Estimated by a model fitted to DFT

At the estimated r2SCAN+rVV10 level, MnGa(001) (P4/mmm) grown on LaCuOSe(102) (P4/nmm) (remark: this method failed a lab check: work of separation) shows a work of separation (WoS) of 1.68 J m⁻².
According to estimated r2SCAN+rVV10, PdAs2(111) (Pa-3) grown on TiGe2(010) (Fddd) has a work of separation (WoS) of 2.28 J m⁻².